# Learned estimates of DFT results for known or invented materials

ML-DFT-r2SCAN run on ordered Ba0.5Ca0.5SnSb2 in Pmc2_1 finished: estimated E_g = 0.0 eV
ML-r²SCAN+rVV10 run on Ti(0001) on TaB(101) (CrB structure) (remark: this method failed a lab check) finished: interfacial cleavage energy = 5.0 J/m²
ML-r²SCAN+rVV10 run on CoIn8Ga7Sb16 in P3m1 finished: Drude plasma energy ħΩ_p = 1.0 eV
ML-r²SCAN+rVV10 run on HfC(001)–Pb(111) interface (remark: this method failed a lab check) finished: interfacial cleavage energy = 1.2 J/m²
ML-HSE06 + SOC run on In0.3125Al0.5Ga0.1875As/Al0.25Ga0.75As0.5625Sb0.4375 on GaAs(001) (remark: this method failed a lab check) finished: valence band lineup (first layer measured from the second layer) = -0.7 eV
ML-r²SCAN+rVV10 run on H27C31N12 in P4_32_12 (remark: without LO-TO splitting) finished: highest Γ-point phonon frequency = 3472 cm-1
ML-DD-RSH-CAM run on Li2CaO2 in Immm, Ca on Li's site (remark: further charges may be stable) finished: trap level E_t − E_v (0/+1) = 6.8 eV
ML-r²SCAN+U run on Ga2FeCu3Rh4O12 in C2/m finished: formation enthalpy = -1.2 eV per atom
ML-HSE06 + SOC run on GaAs0.9375P0.0625/Si0.46875Ge0.53125 on Ge(110) (remark: this method failed a lab check) finished: valence band lineup (first layer measured from the second layer) = -0.3 eV
ML-r²SCAN with HSE06 band edges run on ScAg4–Si(110) interface (remark: this method failed a lab check) finished: electron barrier height = 0.4 eV
ML-r²SCAN+rVV10 run on V14H22Cl4N2GeO10 in P-1 finished: conduction-band effective mass = 13 m_e
ML-DFT-r2SCAN run on melt-quenched amorphous tantalum silicon lanthanum oxide (Ta0.78Si0.14La0.08O2.35) (remark: a learned potential made the glass) finished: static dielectric constant ε_0 = 16
ML-DFT-r2SCAN run on FeN2O4·2H2O in C2/c finished: bulk elastic modulus = 29 GPa
ML-r²SCAN with HSE06 band edges run on Pt3Ga on AlN(0001) (remark: this method failed a lab check) finished: electron barrier height = 3.3 eV
ML-r²SCAN+rVV10 run on rhombohedral BaSiF6(11-20)/rhombohedral MoS2(0001) (remark: this method failed a lab check) finished: work of separation (WoS) = 0.3 J/m²
ML-DFT-r2SCAN run on lutetium disilicate in P2_1/c finished: estimated E_g = 5.4 eV
ML-HSE06 + SOC run on interface of Ge0.96875Si0.03125 with Ge grown on InAs(001) (remark: this method failed a lab check) finished: conduction band lineup (second layer measured from the first layer) = 0.0 eV
ML-DFT-r2SCAN run on ScNi2 on ZnS(110) finished: interface energy E_int = -0.2 J/m²
ML-DFT-r2SCAN run on CaCo3Ag2 in P4/mmm finished: Drude plasma energy ħΩ_p = 4.6 eV
ML-DFT-r2SCAN run on Ga3(AsO4)2 in P2_1/c (remark: without LO-TO splitting) finished: highest Γ-point phonon frequency = 899 cm-1
ML-DFT-r2SCAN run on LaY3Au2As4 in P6_3/mmc finished: estimated E_g = 0.0 eV
an ML model of the study of a defect (r²SCAN, against HSE06's band edges, with one trapped carrier's self-interaction removed) run on Bi2Ge2O7 in I-42d, Sn_Bi defect (remark: further charges may be stable) finished: ΔH_f of the defect at E_F = E_VBM + E_g/2 in its most favorable growth limit = 1.2 eV
ML-r²SCAN with HSE06's shift run on melt-quenched amorphous titanium yttrium scandium oxide (Y/(Ti+Y+Sc) = 0.19, Sc/(Ti+Y+Sc) = 0.13) (remark: a learned potential made the glass; this method failed a lab check) finished: estimated E_g (Tauc) = 4.2 eV
ML-r²SCAN with HSE06 band edges run on AgZn3GaS5 in P1, Pm_Ga defect, defect formation energy minimized over growth conditions (remark: further charges may be stable) finished: formation energy for E_F in the middle of the band gap = 1.5 eV
ML-r²SCAN and r²SCAN+rVV10 run on Tl2Nb3Cl9 in C2/m finished: static ε_r = 10
ML-DFT-r2SCAN run on metallic rhodium in P6_3/mmc, dilute solid solution of sulfur finished: enthalpy of dissolution of the solute from its elemental form = 0.9 eV
ML-r²SCAN+rVV10 run on Tl2TcI2Cl4 in C2/m finished: hole mass = 1.8 m_e
ML-DFT-r2SCAN run on Cu2CdSiS2Se2 in C2, (100) slab finished: valence band maximum below the vacuum level = 5.0 eV
ML-DFT-HSE06 run on Mg3ZnAs2Se in P-1 finished: estimated E_g = 1.7 eV
ML-r²SCAN+rVV10 with HSE06 band edges run on monoclinic BiVO4(110)/hexagonal GaN(10-10) stack finished: valence band lineup (film measured from the substrate) = -0.7 eV
ML-DFT-r2SCAN run on a-Fe-B-Cu (17 at.% B and 10 at.% Cu, balance Fe) (remark: a learned potential made the glass) finished: energy of formation = 0.1 eV per atom
ML-r²SCAN+rVV10 run on Rb2RuCl4F2 in I4/mmm finished: hole mass = 4 m_e